Predictions of a model fitted to DFT for known or invented materials (not first-principles results):

According to ML-r2SCAN+rVV10, the Bi(0001)–Hf-terminated SrHfO3(010) (orthorhombic perovskite type) interface (remark: this method failed a lab check) has an interface separation energy of 0.45 J m-2.

At the ML-r2SCAN+rVV10 level, amorphous Si0.649N0.351:H (23 at.% H, density 2.210 g/cm³) (remark: a learned potential made the glass) shows an energy of formation of -0.39 eV atom⁻¹.

At the ML-HSE06 level, trigonal BaCa2MgSiGeO8 [P-3] shows an estimated band gap of 6.14 eV.

At the ML-r²SCAN level, an isolated Sc impurity in cubic Zr [Im-3m] shows an impurity solution energy relative to its pure element of 0.16 eV.

At the ML-r2SCAN+U level, monoclinic TiAl2V2FeO8 [C2] shows a mh of 12.3 m₀.

According to ML-r²SCAN, Hf6PtGa [P4/mmm] has an estimated band gap of 0.00 eV.

At the ML-r2SCAN+rVV10 with HSE06 band edges level, Re(0001)/ML PdSe2 (remark: this method failed a lab check) shows an electron Schottky barrier of 1.14 eV.

According to ML-r²SCAN, the (21-30) surface of La3Y2Pb3 [P63/mcm] has a vacuum work function of 3.34 eV.

At the ML-r2SCAN+rVV10 with HSE06 band edges level, Fe on Cd's site in CdSnP2 [I-42d] (remark: further charges may be stable) shows a (+/0) level relative to the valence band maximum of 0.29 eV.

At the ML-r2SCAN with HSE06 band edges level, La2Ni3 on Ge(111) (remark: this method failed a lab check) shows an electron Schottky barrier of 0.49 eV.

At the ML-r2SCAN+rVV10 level, monolayer h-BN on HfTe2 shows an unrelaxed separation energy per unit area of 0.25 J m-2.

At the ML-r²SCAN level, orthorhombic Ni2PdGe [Cmcm] shows a ħω_p of 4.45 eV.

According to ML-r2SCAN, quasi-harmonic to first order, monoclinic Pb2CdO2F2 [C2/m] has a direction-averaged linear expansion coefficient αL(300 K) computed with the r2SCAN functional of 14.1 10⁻⁶/K.

According to ML-r2SCAN+rVV10 with HSE06 band edges, Fm-3m Pd(111) on I41/amd TbPO4(110) (remark: this method failed a lab check; 4f levels left out) has an electron Schottky barrier of 3.98 eV.

According to ML-r2SCAN+rVV10, trigonal TiTe2(0001) on a tetragonal BaHBr(101) substrate (remark: this method failed a lab check) has a work of separation per unit area of 0.25 J m-2.

At the ML-HSE06 level, N_{O} in monoclinic Sr2BiScO6 [P21/c] (remark: further charges may be stable) shows a (0/−) level relative to the valence band maximum of 2.27 eV.